{"compound": "barium nickel oxide Ba2NiO4", "space_group": "I4/mmm, no. 139", "system": "neutral O-site vacancy, O-rich chemical potentials", "method": "ML-r²SCAN", "defect formation energy [eV]": 0.1}
{"compound": "a-Ga0.8Sr0.2N1.5/germanium insulator-semiconductor interface", "method": "ML-r2SCAN with hybrid band edges", "remark": "a learned potential made the glass; this method failed a lab check", "electron injection barrier [eV]": 0.9}
{"compound": "a-Ge0.8Ti0.2O2/germanium insulator-semiconductor interface", "method": "ML-r2SCAN with hybrid band edges", "remark": "a learned potential made the glass; this method failed a lab check", "electron injection barrier [eV]": 1.8}
{"compound": "K0.5Na0.5NbO3/Ba0.5Sr0.5Hf0.25Ti0.75O3 on Ba0.5Pb0.5TiO3(001)", "method": "an ML model of a dielectric-dependent hybrid + SOC", "remark": "this method failed a lab check", "valence-band edge of K0.5Na0.5NbO3 above that of Ba0.5Sr0.5Hf0.25Ti0.75O3 [eV]": 0.0}